Q: What does an ML model of a learned potential give for amorphous Si23Mg18O49N10?
A: The density is 2.68 g/cm³.

Task: estimate the ML-RPBE result for the (103) surface of PdRh2Ir3 [P4/mmm].
Answer: adsorption energy of OH by RPBE 0.40 eV

Task: estimate the ML-r²SCAN result for La2TiPd3Ge4 [P-4m2].
Answer: bulk modulus 111 GPa

Q: What does ML-r²SCAN give for a ZrNi2Ga/AlGaN2 (0001) Schottky contact?
A: The interface energy is 0.86 J/m².